Machine-learning estimates, not calculations

wurtzite GaN, complex of a silicon dopant on a gallium site and an iron interstitial by ML-estimated HSE06 -> complex binding energy for Fermi level at the valence band maximum (> 0 is attractive) -1.21 eV
4H-SiC (P63mc), Ge on Si's site next to Ti on C's site by surrogate HSE06 -> complex binding energy for (Ge_Si-Ti_C)^+1 formed from Ge_Si^0 + Ti_C^+1 (> 0 is attractive) 0.2 eV